formula	symmetry	case	method	result
Zr	P6$_{3}$/mmc	dilute solid solution of tin	ML-r²SCAN	heat of solution from its element -1.29 eV
ZrTiWS$_{7}$	P-6	-	ML-r2SCAN+rVV10	plasma frequency 0.68 eV